* LuErYLaCl₁₂ (#5): ML-r2SCAN+rVV10 effective mass of holes 4.0 mₑ
* Ca₂Ga₄Si₃PdO₁₆ (#2), (100) face: ML-r2SCAN meta-GGA ionization potential (IP) 6.78 eV